Rough figures, taken from calculations and perturbed at random

HfZrO4 in Pc, Si in place of one Hf atom beside C in place of one O atom, an ordered alloy | approximate HSE06 (remark: the host may rearrange around C_O(+4)) | energy lowering upon pairing, C_O(+4) + Si_Hf(0) → C_O–Si_Hf(+4) 3.21 eV